{"compound": "Ga–Si–Te–Se glass (32 at.% Ga, 19 at.% Si, 36 at.% Te and 13 at.% Se)", "method": "an ML model of a learned potential", "specific mass [g cm⁻³]": 4.55}
{"compound": "C4 Cr1 Ta4 (101) surface", "space_group": "I4/m, no. 87", "method": "an ML model of the study of adsorption in HSE06 (starting from r2SCAN's structures)", "N adsorption energy (HSE06) [eV]": -1.85}
{"compound": "F1 Lu1 Se1", "space_group": "R-3m, no. 166", "method": "ML-HSE", "ΔE_f [eV per atom]": -3.05}
{"compound": "Ba1 Ca2 Sb2", "space_group": "P-3m1, no. 164", "system": "point defect Ba_Sb", "method": "ML-r2SCAN+rVV10 with HSE06 band edges", "remark": "further charges may be stable", "ε(0/-) − E_v [eV]": 1.56}